Machine-learning estimates, not calculations

cuprite cuprous oxide (space group Pn-3m), S_i migration, neutral charge state | ML-estimated DFT (r2SCAN) | migration barrier 0.52 eV
anatase titanium dioxide (space group I41/amd), migration of the F_O–V_O pair, 3+ charge state | ML-DFT (r2SCAN) | migration barrier 1.35 eV
zinc-blende ZnSe (space group F-43m), migration of the Fe_Zn–V_Zn pair, 3- charge state | ML-estimated DFT (r2SCAN) | migration barrier 1.27 eV
wurtzite beryllium oxide (space group P63mc), migration of the Cu_Be–V_Be pair, 3- charge state | ML-hybrid DFT (HSE06) | migration barrier 1.74 eV